Estimates from a network trained on simulations for known or invented materials.

the Hf2Si(211)/ZnCN2(110) contact was studied in ML-r2SCAN+rVV10 with HSE06 band edges (remark: this method failed a lab check), where its electron injection barrier equals 2.33 eV.
Pnnm CaCl2(110) on I-42d CuBSe2(110) was studied in ML-r2SCAN+rVV10 with HSE06 band edges, where its barrier height for holes going from CaCl2 to CuBSe2 equals -3.29 eV.
Within ML-DFT-HSE06, a F substitutional on O (FO) in orthorhombic BaSi2O5 (remark: further charges may be stable) is found to have a (-1/0) acceptor level above the valence band of 5.44 eV.
glassy Si0.69Ta0.23B0.08OxNy (N/(N+O) = 0.38) was studied in ML-r2SCAN with HSE06's shift (remark: a learned potential made the glass; this method failed a lab check), where its predicted Tauc-plot optical bandgap equals 3.79 eV.
BaPb3I6F2 [Pm, No. 6] was studied in ML-r2SCAN+rVV10, where its CBM effective mass equals 0.52 m_e.
Within ML-DFT-r2SCAN, a dilute Ru solute in Ti [P63/mmc, No. 194] is found to have a solution energy relative to the elemental solute of -0.23 eV.
Within ML-r2SCAN+D3, amorphous As12Te15Se73 (remark: a learned potential made the glass) is found to have an energy of formation (E_form) of 0.06 eV/atom.
the Ni(100)/GeS monolayer junction was studied in ML-r2SCAN+rVV10 with HSE06 band edges (remark: this method failed a lab check), where its electron injection barrier equals 0.88 eV.
Within ML-DFT-r2SCAN, Ra6Mo5O20(MnO4) [P-1, No. 2] is found to have a modulus of elasticity in shear of 19.6 GPa.
Within ML-DFT-r2SCAN, glassy Ga0.92Mg0.08OxNy (N/(N+O) = 0.15) (remark: a learned potential made the glass) is found to have a predicted E_gap (incl. tail states) of 2.62 eV.
the Ag(100)/SnSe monolayer junction was studied in ML-r2SCAN+rVV10, where its unrelaxed work of adhesion equals 0.89 J/m².
Within ML-DFT-r2SCAN, ScOs2 [Fd-3m] is found to have a Drude plasma energy ħΩ_p of 3.85 eV.